Surrogate-model predictions

| Compound | Functional | Remark | Work of separation [J/m²] |
|---|---|---|---|
| TaB(111) (CrB type)/CoAl(110) interface | estimated r²SCAN+rVV10 | this method has passed no lab check, and failed one on pairs that react | 4.17 |
| Fm-3m Mg2Si(111) on Pnma YCuS2(001) | estimated r²SCAN+rVV10 | - | 0.71 |
| cubic Nb3Pt(100) on a cubic LaN(100) substrate | estimated r²SCAN+rVV10 | this method failed a lab check: work of separation | 2.54 |
| YVO4(100) (zircon type)/Ti(0001) interface | estimated r²SCAN+rVV10 | this method failed a lab check: a work of adhesion's change between two substrates | 2.9 |
| cubic YH2(110) on a trigonal PbSb2O6(10-11) substrate | estimated r²SCAN+rVV10 | this method failed a lab check: work of separation | 2.57 |
| hexagonal WC(10-11) on a tetragonal CuPN2(100) substrate | estimated r²SCAN+rVV10 | this method failed a lab check: work of separation | 3.39 |
| cubic C(111) on a tetragonal CuAlS2(101) substrate | estimated r²SCAN+rVV10 | - | 0.9 |
| cubic TaN(100) on a trigonal BaMg2P2(0001) substrate | estimated r²SCAN+rVV10 | this method failed a lab check: work of separation | 1.17 |
| P-6m2 WC(10-10) on R-3 Ba2BiSbO6(10-14) | estimated r²SCAN+rVV10 | this method failed a lab check: work of separation | 1.57 |
| cubic Y2C3(100) on a hexagonal SrCuAs(10-10) substrate | estimated r²SCAN+rVV10 | this method failed a lab check: work of separation | 1.39 |
| orthorhombic Ag3AsS4(010) on an orthorhombic BaSi2O5(100) substrate | estimated r²SCAN+rVV10 | - | 0.28 |
| tetragonal Hf3Ge2(110) on a tetragonal KAgO(101) substrate | estimated r²SCAN+rVV10 | this method failed a lab check: work of separation | 1.82 |
| orthorhombic LaGaO3(001) on a cubic SrN2O6(110) substrate | estimated r²SCAN+rVV10 | - | 0.71 |
| cubic YPd3(110) on a cubic Sc3InN(100) substrate | estimated r²SCAN+rVV10 | - | 3.24 |
| R-3m BaNiF6(11-20) on C2/m HgCdO2(100) | estimated r²SCAN+rVV10 | - | 0.55 |
| monoclinic Pt3Si(110) on a rhombohedral Sr3V2O8(0001) substrate | estimated r²SCAN+rVV10 | this method failed a lab check: work of separation | 1.09 |